Rough figures, taken from calculations and perturbed at random

| Formula | Symmetry | System | Theory | Remark | Result |
|---|---|---|---|---|---|
| m-HfO2 | - | H-Ca pair (H_i–Ca_Hf) | approximate DFT-HSE06 | - | transition level (-1/-3) above E_v 4.83 eV |
| diamond cubic Si | Fd-3m | In on Si's site next to Sb on Si's site | approximate DFT-HSE06 | - | binding energy of the complex ((In_Si-Sb_Si)^{0} from In_Si^{-1} + Sb_Si^{+1}, energy cost of separating the pair) 0.53 eV |
| tetragonal O2Zr | - | F–vacancy pair moving on the O sublattice, +3 charge state | approximate DFT-r2SCAN | The guest and the vacancy have formal charges of one sign, so they may repel, and be kept together only by the definition | energy barrier for migration within the (0 0 1) plane 0.56 eV |
| 4H-CSi | - | P-As pair (P_Si–As_Si) | approximate DFT-HSE06 | - | binding energy of the complex ((As_Si-P_Si)^{+2} from As_Si^{+1} + P_Si^{+1}, energy cost of separating the pair) -0.31 eV |